Machine-learning estimates, not calculations

cubic TiIr3 (110) on rhombohedral TlBiTe2 (10-14); estimated r2SCAN+rVV10 (remark: this method failed a lab check: work of separation); work of separation: 2.7 J m-2
hexagonal Hf (10-11) on tetragonal Hf3Si2 (110); estimated r2SCAN+rVV10; work of separation: 4.6 J m-2
antiperovskite Ti3AlC (110) on bcc Li (111); estimated r2SCAN+rVV10; work of separation: 2.3 J m-2
cubic NiAl (110) on tetragonal Ba2ZrO4 (001); estimated r2SCAN+rVV10 (remark: this method failed a lab check: work of separation); work of separation: 1.3 J m-2
cubic HfW2 (100) on tetragonal Cr5B3 (001); estimated r2SCAN+rVV10; work of separation: 5.8 J m-2
cubic CdS (110) on tetragonal InGaAs2 (112) [zincblende (110)]; estimated r2SCAN+rVV10; work of separation: 1.3 J m-2
face-centered cubic Ni (100) on sodalite-type Ca4Al6O13 (100); estimated r2SCAN+rVV10 (remark: this method failed a lab check: work of separation); work of separation: 0.9 J m-2
cubic Ca (110) on hexagonal Ti (10-11); estimated r2SCAN+rVV10; work of separation: 1.8 J m-2